These calculated values have been blurred a little, so none is exact.

The CBO (WSeS − PtSe₂) for WSeS on PtSe2, according to approximate r²SCAN+rVV10 with HSE06 band edges, is -0.30 eV.
With exchange and correlation described by approximate r²SCAN+rVV10 with HSE06 band edges, the CBO (PtSe₂ − ZrSe₃) for a vertical PtSe₂/ZrSe₃ heterostructure of monolayers is about 0.6 eV.
Entry for a vertical MoₓW₁₋ₓTe₂ (x = 0.25)/MoSe₂ heterostructure of monolayers: approximate r²SCAN+rVV10 with HSE06 band edges CBO (Mo₀.₂₅W₀.₇₅Te₂ − MoSe₂) = about 0.2 eV.
Within the approximate r²SCAN+rVV10 with HSE06 band edges approximation, the CBO (WSTe − Mo₀.₂₅W₀.₇₅Se₂) for a vertical WSTe/MoₓW₁₋ₓSe₂ (x = 0.25) heterostructure of monolayers takes the value about 0.7 eV.
The CBO (GaSe − GeH) for a vertical GaSe/GeH heterostructure of monolayers, according to approximate r²SCAN+rVV10 with HSE06 band edges, is 0.20 eV.
Here the CBO (PtSeS − PtS₂) for PtSeS on PtS2 is given by approximate r²SCAN+rVV10 with HSE06 band edges as -0.46 eV.
We consider a vertical GaTe/PbI₂ heterostructure of monolayers, for which the approximate r²SCAN+rVV10 with HSE06 band edges CBO (GaTe − PbI₂) is about 1.06 eV.
Within approximate r²SCAN+rVV10 with HSE06 band edges, the CBO (TeO₂ − Bi₂Se₃) for a vertical TeO₂/Bi₂Se₃ heterostructure of monolayers comes to about 2.86 eV.
The CBO (CdI₂ − HfSe₂) for a vertical CdI₂/HfSe₂ heterostructure of monolayers, according to approximate r²SCAN+rVV10 with HSE06 band edges, is about 0.8 eV.
For the CBO (PtSTe − ZrSSe) for a vertical PtSTe/ZrSSe heterostructure of monolayers (remark: unreliable, as it has next to no gap), the approximate r²SCAN+rVV10 with HSE06 band edges value is 1.01 eV.
System: MgI2 on WSi2N4; functional: approximate r²SCAN+rVV10 with HSE06 band edges; CBO (MgI₂ − WSi₂N₄): about 0.48 eV.
The approximate r²SCAN+rVV10 with HSE06 band edges prediction for the CBO (MoSSe − WTe₂) of MoSSe on WTe2 is about -0.49 eV.
Question: For GeH on BiTeBr (remark: unreliable, as it has next to no gap), what is the CBO (GeH − BiTeBr) in approximate r²SCAN+rVV10 with HSE06 band edges? Answer: 1.9 eV.
With exchange and correlation described by approximate r²SCAN+rVV10 with HSE06 band edges, the CBO (BN − MoS₂) for a vertical BN/MoS₂ heterostructure of monolayers is 3.1 eV.
